# Estimates from a network trained on simulations for known or invented materials

With ML-r2SCAN+rVV10, we obtain for Sb$_{28}$Se$_{20}$S$_{52}$ glass (at.%) (remark: a learned potential made the glass) a dens. of 4.0 g/cm³.
With ML-r2SCAN+rVV10, we obtain for amorphous Ta41Zr37Mo22 oxide (remark: a learned potential made the glass) a dens. of 6.3 g/cm³.
With ML-r2SCAN+rVV10, we obtain for Ge$_{52}$Te$_{9}$S$_{39}$ glass (at.%) (remark: a learned potential made the glass) a dens. of 4.1 g/cm³.
With ML-r2SCAN+rVV10, we obtain for Si$_{39}$Te$_{22}$Se$_{39}$ glass (at.%) (remark: a learned potential made the glass) a dens. of 3.6 g/cm³.
Calculations on (SnO$_{2}$)$_{0.819}$(GeO$_{2}$)$_{0.114}$(In$_{2}$O$_{3}$)$_{0.036}$(SiO$_{2}$)$_{0.031}$ glass with ML-r2SCAN+rVV10 (remark: a learned potential made the glass) yield a dens. of 6.3 g/cm³.
With ML-r2SCAN, we obtain for Ni$_{44}$Hf$_{20}$Co$_{15}$B$_{21}$ glass (at.%) (remark: a learned potential made the glass) a dens. of 10.5 g/cm³.
With ML-r2SCAN, we obtain for amorphous Co80Fe13Ta7 (remark: a learned potential made the glass) a dens. of 9.7 g/cm³.
Calculations on Ge$_{0.55}$B$_{0.39}$La$_{0.06}$O$_{0.797}$N$_{0.652}$ glass with ML-r2SCAN+rVV10 (remark: a learned potential made the glass) yield a dens. of 3.8 g/cm³.